These calculated values have been blurred a little, so none is exact

Within approximate HSE06, Li on Mg's site next to interstitial H in rock-salt MgO is found to have a location of ε(0/-2) above the valence band edge of 5.63 eV.

Within approximate HSE06, a complex of carbon substituting for aluminum and a V_Al vacancy in alpha-Al2O3 is found to have a (-1/-2) level measured from the valence band maximum of 1.53 eV.

Within approximate HSE06, interstitial hydrogen next to a N_i interstitial in 4H-SiC is found to have an energy of the +1/0 transition above the valence band top of 0.78 eV.

Within approximate HSE06, a complex of C at an O site and a Cu atom at an interstitial site in monoclinic HfO2 (remark: C_O–Cu_i(+7) may not be converged; C_O–Cu_i(+5) may not be converged; a level of C_O–Cu_i may be missing) is found to have a location of ε(+7/+5) above the valence band edge of 1.67 eV.